Surrogate-model predictions

When TiSi2 (111) [Fddd]/Mg2SiO4 (100) is calculated with ML-predicted r2SCAN+rVV10 (remark: this method failed a lab check: work of separation), the interfacial work of separation is 0.8 J m⁻². We ran ML-predicted r2SCAN+rVV10 on NbAu2 (11-20)/BaS3 (101) (remark: this method failed a lab check: work of separation) and found that its interfacial work of separation is 2 J m⁻². When Pm-3m NiAl(111) on I-42d CuGaS2(110) is calculated with ML-predicted r2SCAN+rVV10 (remark: this method failed a lab check: work of separation), the interfacial work of separation is 1.7 J m⁻². We ran ML-predicted r2SCAN+rVV10 on ScRh3 (111)/Y2Si2O7 (110) (remark: this method failed a lab check: work of separation) and found that its interfacial work of separation is 1.4 J m⁻². We ran ML-predicted r2SCAN+rVV10 on Fe (111)/Ti2GaC (0001) and found that its interfacial work of separation is 4.3 J m⁻². We ran ML-predicted r2SCAN+rVV10 on HgIn (10-14)/Cu2SnTe3 (010) and found that its interfacial work of separation is 0.8 J m⁻². We ran ML-predicted r2SCAN+rVV10 on TaO2 (100)/SrGeTeO6 (0001) (remark: this method failed a lab check: work of separation) and found that its interfacial work of separation is 0.6 J m⁻². We ran ML-predicted r2SCAN+rVV10 on SrAg5 (11-21)/Pa (101) and found that its interfacial work of separation is 2.4 J m⁻². We ran ML-predicted r2SCAN+rVV10 on Sr(111) on WO2(111) (tugarinovite structure) (remark: this method has passed no lab check, and failed one on pairs that react) and found that its interfacial work of separation is 1.8 J m⁻². We ran ML-predicted r2SCAN+rVV10 on Pt2Si3 (0001)/RbPrSe2 (10-14) (remark: this method failed a lab check: work of separation) and found that its interfacial work of separation is 0.9 J m⁻². When Au (100)/LaSeF (10-14) is calculated with ML-predicted r2SCAN+rVV10 (remark: this method failed a lab check: work of separation), the interfacial work of separation is 1.1 J m⁻². When Ti3AlN (110)/Ga2AsP (112) [zincblende (110)] is calculated with ML-predicted r2SCAN+rVV10 (remark: this method failed a lab check: work of separation), the interfacial work of separation is 3 J m⁻².